Machine-learning estimates for known or invented materials

Calculations on a Mo-site vacancy in trigonal WMoSe₄ in P3̄m1 (under the most favorable growth conditions for the defect) with ML-r²SCAN+rVV10 with HSE06 band edges (remark: further charges may be stable) yield a formation energy with Fermi level in mid gap of 3.45 eV.

Calculations on interstitial Ni in Mg3NiO4 in Pm (in the growth that favours it most) with ML-r²SCAN with HSE06 band edges (remark: further charges may be stable) yield a formation energy with Fermi level in mid gap of 5.16 eV.

Calculations on interstitial H in Ag3VTe4 in P-43m with an ML model of the study of a defect (r²SCAN+rVV10, against HSE06's band edges) (remark: further charges may be stable) yield a defect's formation energy in mid-gap, under the growth that favours it of 1.47 eV.

With ML-r²SCAN+rVV10 with HSE06 band edges, we obtain for a Mg-for-Na substitution in cubic NaLaTe₂ in Fd3̄m (under the most favorable growth conditions for the defect) (remark: further charges may be stable) a formation energy with Fermi level in mid gap of -0.25 eV.